According to ML-r²SCAN+rVV10, Zn2PCl2 in #12 (remark: without LO-TO splitting) has a highest optical phonon frequency at Γ of 489 1/cm. At the ML-r²SCAN+rVV10 level, Al14Ti4As50Se32 glass (remark: a learned potential made the glass) shows an E_form of -0.33 eV per atom.